A fitted model's guesses for materials that may not exist

ML-r2SCAN+rVV10 with HSE06 band edges gives rhombohedral BaTiO₃ (11-20) with a cubic AgI (110) overlayer a valence-band offset (AgI minus BaTiO₃) of 1.54 eV.